None of the values below was calculated or measured; each is a machine-learned estimate of what the named method would yield. Some random noise has been added.

Next is Ge on a host lattice site placed at the amorphous TaYO4-on-Si(001) interface (remark: an idealized interface; a learned potential made the glass), where estimated r2SCAN puts the segregation energy (negative when the best interface site is more stable than a site inside the semiconductor) at -0.14 eV.
We report the estimated r2SCAN minimum segregation energy (interface minus semiconductor interior, at the most favourable site) for a single Mg atom replacing Si at the Si(001) face beneath a layer of amorphous Ta0.6Si0.4O2.3 (remark: an idealized interface; a learned potential made the glass) as -1.5 eV.
The segregation energy (dopant energy at the best interface site minus that inside the semiconductor) for the Al interstitial at the interface of Si(001) with an overlayer of YGe (remark: an idealized interface), according to estimated r2SCAN, is about -2.4 eV.
The value we adopt for the estimated r2SCAN best-site segregation energy of P on a host lattice site at an interface site in the NiAs/SiGe(001) stack (remark: an idealized interface) is -1.1 eV.
The value we adopt for the estimated r2SCAN bulk-to-interface transfer energy (dopant energy at the best interface site minus that in the semiconductor) of Cu at an interstitial site placed at the Au (fcc)-on-Si(111) interface (remark: an idealized interface) is about -1.5 eV.
In this work, the best-site segregation energy for an interface between Zn (hcp) and Si(111) containing the N-on-Si substitution (remark: an idealized interface) at the estimated r2SCAN level is about -1.64 eV.
In the case of one F atom in an interstitial position at the buried interface of TaB2-covered Si(110) (remark: an idealized interface), the segregation energy (energy change on moving the dopant from inside the semiconductor to its most stable interface site) from estimated r2SCAN is -1.6 eV.
